Approximate values: calculated results with some random noise added.

With the approximate r²SCAN (Ansatz, on a learned potential's structure, grain ang: 14, mesh ang: 32, relaxed ang: 10) functional, the ΔE_seg per defect for a Σ13(320) grain boundary in Mo with its roomy atom taken out and its tight atom taken out works out to about -1.54 eV.
Question: For a Σ13(320) grain boundary in Mo, second form, with C in hole 1 and C in hole 2, what is the ΔE_seg per defect in approximate LDA (VASP, on a learned potential's structure)? Answer: about -2.48 eV.
In the case of a Σ5(210) grain boundary in Cu with S in hole 1, the ΔE_seg per defect from approximate HSE06 (Ansatz, on a learned potential's structure, mesh ang: 32) is -0.83 eV.
Next is a Σ5(310) boundary in Mo with C segregated to interstitial position 1 and to the small-volume substitutional position, where approximate LDA (VASP, on a learned potential's structure, mesh ang: 48) puts the ΔE_seg per defect at -1.7 eV.
For the ΔE_seg per defect for a Σ11(113) iridium grain boundary containing interstitial nitrogen at position 1 in a 2-fold supercell, the approximate LDA (VASP, on a learned potential's structure, spin orbit: True) value is 0.23 eV.
In approximate LDA (VASP, on a learned potential's structure), the ΔE_seg per defect associated with the Ru (10-15) grain boundary (structure 2) with O at interstitial site 3 is about -2.06 eV.
Estimated ΔE_seg per defect for Mo Σ11(332) with S_i at GB site 2 (approximate HSE06 (Ansatz, on a learned potential's structure, mesh ang: 32)): -3.0 eV.
System: a Σ5(210) grain boundary in Cu with C in hole 2; functional: approximate r²SCAN (Ansatz, on a learned potential's structure, mesh ang: 32); ΔE_seg per defect: about -0.80 eV.
The short answer is that the approximate r2SCAN meta-GGA ΔE_seg per defect for a 5-fold supercell of the Σ11(113) copper boundary with S on the compressed lattice site and C at both the expanded lattice site and interstitial position 1 is about -1.1 eV.
Checked the approximate r²SCAN (Ansatz, on a learned potential's structure, grain ang: 13, mesh ang: 32, relaxed ang: 9) ΔE_seg per defect for a (11-21) grain boundary in Ru with O in hole 1 and got about -0.40 eV.
